orthorhombic KCuThSeS2 (space group #63)
functional: ML-HSE06
estimated energy gap: 2.73 eV

orthorhombic NaMg2F5 (space group #63)
functional: ML-HSE06
estimated energy gap: 8.90 eV

K2BaInSiHO6 (space group C2/m)
functional: ML-HSE06
estimated energy gap: 4.65 eV

monoclinic ZnH4Sb2O8 (space group #14)
functional: ML-GW (G0W0@r2SCAN)
estimated energy gap: 4.71 eV